A fitted model's guesses for known or invented materials:

Formula & Symmetry & Case & Functional & Surface formation energy [J/m²] \\
\hline
Zn5P2I4 & Pm & (100) surface & ML-r2SCAN+rVV10 & 0.37 \\
Cs5SI4 & P-1 & (100) surface & ML-r²SCAN & 0.11 \\
ordered Sr$_{2}$Li$_{4}$Se$_{0.5}$S$_{0.5}$N$_{2}$ & Pnma, no. 62 & (011) facet & ML-r²SCAN & 0.73 \\
Cs-Ti-Zn-Pb compound CsTi$_{2}$ZnPb$_{2}$ & P6$_{3}$, no. 173 & (10-10) facet & ML-r²SCAN & 0.46 \\
LiSO$_{3}$Cl & C2/m, no. 12 & (201) facet & ML-r²SCAN & 0.09 \\
K3MgNiO2F3 & P2/m & (103) surface & ML-r²SCAN & 0.45 \\
Pm-Th-Pd compound PmTh$_{2}$Pd & Cmcm, no. 63 & (023) facet & ML-r²SCAN & 1.11 \\
NaK$_{2}$AcV$_{2}$O$_{8}$ & P-3m1, no. 164 & (01-12) facet & ML-r²SCAN & 0.50 \\
K$_{2}$SiO$_{3}$ & C2/m, no. 12 & (010) facet & ML-r²SCAN & 0.44 \\
La-Zn-Ga compound La$_{4}$Zn$_{2}$Ga & R-3m, no. 166 & (0001) facet & ML-PBEsol & 0.82 \\
Pd-Zn compound PdZn & Pnma, no. 62 & (111) facet & ML-r²SCAN & 1.37 \\
PF$_{5}$ & P6$_{3}$/mmc, no. 194 & (21-30) facet & ML-r2SCAN+rVV10 & 0.10 \\